Estimates, from a fitted model

Each compound, then its ML-estimated work function [electronvolts]
PrEuGd2AgS6: 4.04
Ca₃TePb: 3.21
Y3Sc2P5: 4.09
La0.2Lu0.8Al6: 4.01
LaPb₂: 3.63
Sr₅Bi₂O₉(O₂): 4.50